Neural-network predictions for materials that may not exist (not first-principles results)

Compound & Symmetry & Theory & Result \\
\hline
MnGe2O6 & P42/mnm & ML-r2SCAN+U and HSE06 & total infrared intensity 9710 km/mol \\
MgS0.25Se0.75/In0.5Al0.5As0.75P0.25 on InP(001) & - & ML-HSE06+SOC & estimated second layer's gap 1.62 eV \\
ZnRh$_{2}$Ge$_{6}$ & C2/c & ML-PBEsol & net moment 0.000 μB/atom \\
ordered Ca$_{0.5}$Sr$_{0.5}$N$_{2}$ & C2/m & ML-r²SCAN & reflectance (dip in reflectance) 29.9 % \\
ordered K$_{0.75}$Na$_{0.25}$Br & I4/mmm & ML-r2SCAN+rVV10 & distance to the next valence band 0.001 eV \\
BaBi$_{2}$PtO$_{6}$ & R3 & ML-HSE06 & electronic polarisability 23.1 Å³ per formula unit \\
Rh2B & P21/c & ML-r²SCAN & resistivity times mean free path along worst axis 15.0 ×10⁻¹⁶ Ω m² \\
Ba$_{2}$H$_{2}$BrF & P4mm & ML-r2SCAN shifted to the HSE06 gap & estimated onset above band gap 0.575 eV \\
Al$_{4}$Pb$_{3}$O$_{12}$ & Pnma & ML-HSE06 & density 7.24 g/cm³ \\
CsCrO2(NO3)3 & No. 167 & ML-r²SCAN & vibrational free energy (50 K) 97.4 meV/atom \\
Mo$_{32}$OSe$_{63}$ & P3m1 & ML-r2SCAN+rVV10 & cohesive energy 4.51 eV/atom \\
Pd$_{6}$In & R$\bar{3}$m & ML-r²SCAN & interband ε2 (3 eV) 10.1 \\
Pr$_{2}$Co$_{2}$SiAg & Immm & ML-r²SCAN & resistivity times mean free path along worst axis 42.8 ×10⁻¹⁶ Ω m² \\
Y$_{3}$ScSb$_{2}$ & Immm & ML-r2SCAN+rVV10 & reflectance (450 nm) 37.5 % \\
K$_{2}$Li$_{2}$ThSe$_{4}$ & C2/m & ML-r2SCAN+rVV10 & electron density of states mass 1.39 m_e \\
LaLuO$_{3}$ (lanthanum lutetium oxide) & R$\bar{3}$ & ML-r2SCAN+SOC & conduction spin splitting coefficient α 0.0000 eV Å \\